{"formula": "monoclinic Fe₃Cr₃TlHfB₂₅ (100)", "sg": "Pm, no. 6", "xc": "ML-PBEsol", "workfunction [eV]": 4.8}
{"formula": "rhombohedral Ti₂Hf₈As₂CN₃ (11-20)", "sg": "R3m, no. 160", "xc": "ML-r2SCAN", "workfunction [eV]": 3.5}